Formula & Space group & Theory & Minimum plasma frequency [eV] \\
\hline
Al4MnPt2 & No. 166 & ML-DFT-r2SCAN & 3.12 \\
Ni2Pt7GaSb2 & No. 65 & ML-DFT-r2SCAN & 2.41 \\
Ca8CuIn2 & No. 12 & ML-DFT-r2SCAN & 1.66 \\
HfTa2Te7As4S3 & No. 123 & ML-r²SCAN+rVV10 & 0.79 \\
NbVPd2 & No. 123 & ML-DFT-r2SCAN & 4.15 \\
YPdGa6 & P4/mmm & ML-DFT-r2SCAN & 4.07 \\
Ti2AlFe3 & No. 123 & ML-DFT-r2SCAN & 3.67 \\
Mn2NbGa & No. 123 & ML-DFT-r2SCAN & 3.83 \\
Y3Ni7B2 & No. 166 & ML-DFT-r2SCAN & 2.63 \\
ZnCu5Be4 & No. 123 & ML-DFT-r2SCAN & 7.85 \\
Pt2RhIrGe2 & Ibam & ML-DFT-r2SCAN & 3.12 \\
Mn4AlCo3NiRh & No. 121 & ML-DFT-r2SCAN & 3.22 \\